Estimates, from a fitted model

Columns: ML-estimated formation enthalpy [eV/atom]; ML-estimated fusion temperature [K]; ML-estimated Debye θ [K]; ML-estimated compression modulus [GPa]
TlAg3O2 = -0.32 826 140 40.2
RbMnS4 = -0.8 877 202 18.1
Sc5Mn3 = -0.17 1369 333 75
Ga2O2Se = -1.8 1444 330 64
Sb2(SeO3)3 = -1.1 897 265 30.9
TlCo3 = 0.20 1226 230 129
CsNiSnF5 = -2.5 932 224 30.5
CaSi2N2O10 = -1.7 868 471 53
As3Ge4 = -0.04 733 298 49.0
MnPd(GeS3)2 = -0.58 1017 239 30.8
OsGa = -0.13 1951 338 251
Ti2N2O = -2.1 2035 628 197
ReF2 = -1.6 1160 287 113
Ti(WO4)2 = -2.5 1591 336 79
TmPt13 = -0.20 2020 241 254
CaIr = -0.29 1626 231 102